These calculated values have been blurred a little, so none is exact.

We report the approximate r2SCAN upper-bound estimate of the three-dimensional migration energy barrier for diffusion of the Cr<sub>Ti</sub>-v<sub>Ti</sub> complex in C54 TiSi<sub>2</sub> as about 4.6 eV.
The value we adopt for the approximate PBE0 transition level ε(+1/−1) measured from the VBM of an O self-interstitial paired with interstitial H in monoclinic HfO<sub>2</sub> is 2.49 eV.
The predicted CBO (Mo<sub>0.25</sub>W<sub>0.75</sub>S<sub>2</sub> − ZrSSe) for a W<sub>0.75</sub>Mo<sub>0.25</sub>S<sub>2</sub>/ZrSSe van der Waals heterostructure, using approximate r2SCAN+rVV10 with HSE06 band edges, is about 1.0 eV.
Approximate HSE06 predicts the metastable transition level ε(−1/−2) measured down from the CBM for interstitial H paired with a C-for-N substitution in beta-Si<sub>3</sub>N<sub>4</sub> to be 2.35 eV.
In approximate HSE06 + SOC, the VBO (In<sub>0.1875</sub>Al<sub>0.5</sub>Ga<sub>0.3125</sub>As<sub>0.4375</sub>Sb<sub>0.5625</sub> − InAs) associated with the In<sub>0.1875</sub>Al<sub>0.5</sub>Ga<sub>0.3125</sub>As<sub>0.4375</sub>Sb<sub>0.5625</sub>/indium arsenide heterojunction on InAs(001) is about 0.1 eV.
Property: E<sub>f</sub>^vac; system: diffusion of the Si<sub>Rh</sub>-v<sub>Rh</sub> complex in fcc Rh; approximate r2SCAN value: about 1.83 eV.
The approximate r2SCAN functional places the ΔE<sub>seg</sub> (bulk Ge → interface) for Zn_Ge or Zn_Si at the Ge/Si(111) interface (sheet concentration of 1.95×10¹⁴ atoms/cm²) at about 0.09 eV.
With exchange and correlation described by approximate HSE06, the partitioning energy (bulk Ge minus bulk Si) for Zn_Ge or Zn_Si at the Ge/Si(110) interface (sheet concentration of 1.59×10¹⁴ atoms/cm²) is -0.96 eV.
Next is the crystalline rhenium–zirconia interface, interfacial oxygen 4.5 nm⁻² (remark: a learned potential made the glass), where approximate r2SCAN puts the rigid work of separation at about 2.2 J/m^2.
With the approximate r2SCAN (VASP, unrelaxed) functional, the shift in the Schottky barrier for electrons for S substituting for Si in the film (site 2, 4 Ti and 2 Si neighbors) of the amorphous Ti<sub>0.50</sub>Si<sub>0.50</sub>/Si contact (wide sample 3) works out to about -0.2 eV.
For Nb in Ru at 600 K, the Gibbs free energy of grain boundary segregation expected from approximate r2SCAN is about -0.44 eV.
Using approximate HSE06, we find that the binding energy for E<sub>F</sub> at midgap (positive if bound) for a tellurium divacancy in zinc-blende CdTe (F-43m, #216) is -0.92 eV.
Based on approximate r2SCAN (Ansatz, on VASP's structure), the shift in the Schottky barrier for electrons for Ga for Si in the film (site 4, with 6 Ti and 2 Si as neighbours) at a contact of amorphous Ti0.50Si0.50 on Si, sample 15 is estimated at about -0.19 eV.
The approximate r2SCAN (Ansatz, on VASP's structure) value of the shift in the Schottky barrier for electrons for the Si<sub>0.5</sub>Ge<sub>0.5</sub>/amorphous Ti<sub>0.50</sub>(Si,Ge)0.50 interface (sample 9) with C in place of Si at site 1 of layer 2 (neighboring atoms: 2 Ge and 2 Si) is about -0.1 eV.
